formula & space group & method & remark & result \\
\hline
Ti$_{6}$Zn$_{11}$Ru$_{6}$Rh & No. 63 & ML-r²SCAN & - & modulus of elasticity in shear 64 GPa \\
a-Si$_{0.72}$La$_{0.28}$O$_{1.86}$ & - & ML-r²SCAN & a learned potential made the glass & ΔE$_{f}$ -3.14 eV per atom \\
RbSb$_{2}$O$_{4}$(PO$_{4}$) & No. 2 & ML-r²SCAN & - & electronic contribution to the dielectric constant 2.93 \\
LaScO3/LaAl0.5Ga0.5O3 on LaAl0.5In0.5O3(001) & - & an ML model of a dielectric-dependent hybrid + spin-orbit coupling & this method failed a lab check & ΔE$_{c}$ (LaAl$_{0.5}$Ga$_{0.5}$O$_{3}$ relative to LaScO$_{3}$) -0.66 eV \\
Sc$_{3}$NiIr$_{2}$ & No. 164 & ML-r²SCAN & - & ρ(300 K) 10.1 micro-ohm cm \\
Tl6NbF12 & R-3 & ML-r²SCAN & - & estimated bandgap energy 0.74 eV \\
Ba$_{2}$InSi$_{3}$AsPd$_{30}$ & No. 123 & ML-r²SCAN & - & estimated bandgap energy 0.00 eV \\
SrNi$_{5}$Si$_{2}$ & No. 216 & ML-r²SCAN & - & estimated bandgap energy 0.00 eV \\